Task: estimate the ML-r²SCAN result for Mo alloyed with H (T = 750 K).
Answer: grain boundary segregation free energy -0.8 eV

Task: estimate the ML-r²SCAN result for a Mg monovacancy (VMg) in MgSe (magnesium selenide) (F$\bar{4}$3m, cubic) (remark: further charges may be stable).
Answer: charge-state transition level (0/1-) referenced to the VBM 1.5 eV

Q: What does ML-r2SCAN+rVV10 give for RhAu$_3$Sb$_2$ (P1, triclinic)?
A: The shear modulus is 25 GPa.

Task: estimate the ML-r2SCAN, quasi-harmonic to first order result for Nb$_2$Fe$_3$Zn (R$\bar{3}$m, rhombohedral).
Answer: average linear CTE at 300 K (r2SCAN) 9 ppm/K

Q: What does ML-r2SCAN with HSE06 band edges give for N on S's site in Mg2ZnS3 (Cc) (remark: further charges may be stable)?
A: The charge-state transition level (0/1-) referenced to the VBM is 1.1 eV.

Q: What does ML-r2SCAN+rVV10 give for Cl$_{5}$F$_{10}$P$_{3}$Rb$_{2}$Ru (P1)?
A: The electron band mass is 13 m₀.

Q: What does ML-r²SCAN give for the (12-32) surface of Ti(SO4)2 (R3)?
A: The ionization potential (IP) is 8.8 eV.

Q: What does ML-r2SCAN+rVV10 give for a neutral Se monovacancy (VSe) in KSr$_2$AgSe$_5$ (P$\bar{1}$, triclinic) (μ_Se at the Se-rich limit)?
A: The defect formation enthalpy ΔH$_f$ is 0.5 eV.